Approximate values from a learned model for possibly hypothetical materials.

ML-DFT (r2SCAN) gives orthorhombic Fe1 Ir1 Nb1 Pt1 (Pmmm) a smallest eigenvalue of the unscreened plasma frequency tensor of 4.34 eV.
ML-DFT (r2SCAN) predicts that Sc2Mg2Cu2PdZn (P-4m2) has an imaginary relative permittivity (2nk) at 633 nm of 6.6.